Neural-network predictions for real and hypothetical materials (not calculations)

1. Ag(001) coating on SrMoO$_{4}$(001): ML-r2SCAN+rVV10 with HSE06 band edges barrier height Φ$_{Bn}$ 0.81 eV
2. Mo(110) on BiOCl(001) (matlockite structure): ML-r2SCAN+rVV10 with HSE06 band edges barrier height Φ$_{Bn}$ -0.10 eV
3. Sn(100) coating on rutile-type GeO$_{2}$(110): ML-r2SCAN+rVV10 with HSE06 band edges barrier height Φ$_{Bn}$ 0.53 eV
4. Rh(111) on LaPO4(001) (monazite structure): ML-r2SCAN+rVV10 with HSE06 band edges barrier height Φ$_{Bn}$ 3.67 eV
5. CoAl(110) on SrF2(111) (fluorite structure): ML-r2SCAN+rVV10 with HSE06 band edges barrier height Φ$_{Bn}$ 3.18 eV
6. Pt(001) coating on Li$_{2}$SiO$_{3}$(100): ML-r2SCAN+rVV10 with HSE06 band edges barrier height Φ$_{Bn}$ 3.98 eV
7. Co(0001) coating on NaCl(110): ML-r2SCAN+rVV10 with HSE06 band edges barrier height Φ$_{Bn}$ 2.52 eV
8. CuAu(101) coating on MgGa$_{2}$O$_{4}$(001): ML-r2SCAN+rVV10 with HSE06 band edges barrier height Φ$_{Bn}$ 1.86 eV
9. Pb(001) coating on BeO(11−20): ML-r2SCAN+rVV10 with HSE06 band edges barrier height Φ$_{Bn}$ 4.71 eV
10. Al(001) on BaO(110) (rock salt structure): ML-r2SCAN+rVV10 with HSE06 band edges barrier height Φ$_{Bn}$ 0.09 eV
11. Ag(111) coating on BeO(11−20): ML-r2SCAN+rVV10 with HSE06 band edges barrier height Φ$_{Bn}$ 4.98 eV
12. Ir(001) on SiC(110) (zinc blende structure): ML-r2SCAN+rVV10 with HSE06 band edges barrier height Φ$_{Bn}$ 0.91 eV
13. RuAl(110) on Nb2O5(100) (B-type pentoxide structure): ML-r2SCAN+rVV10 with HSE06 band edges barrier height Φ$_{Bn}$ 0.56 eV
14. Rh(001) coating on LiNbO$_{3}$(11−20): ML-r2SCAN+rVV10 with HSE06 band edges barrier height Φ$_{Bn}$ 1.40 eV
15. V(110) coating on MgCO$_{3}$(10−14): ML-r2SCAN+rVV10 with HSE06 band edges barrier height Φ$_{Bn}$ 2.18 eV
16. Pt$_{3}$Sn(111) coating on CaF$_{2}$(110): ML-r2SCAN+rVV10 with HSE06 band edges barrier height Φ$_{Bn}$ 4.92 eV